Surrogate-model predictions for possibly hypothetical materials.

ML-r²SCAN run on Cu2Sr2S3 [C2/m] finished: me* = 0.46 m₀
ML-r²SCAN run on Co2NdGe2 [I4/mmm] finished: shear modulus μ = 73 GPa
ML-r²SCAN run on Ni2InGa [R3], Ni and In on each other's sites, charge: 0 finished: energy required to interchange two atoms on nearby lattice sites = 1.68 eV
an ML model of a learned potential run on amorphous Ga14Sb4Ge3S79 finished: specific mass = 2.64 g/cm^3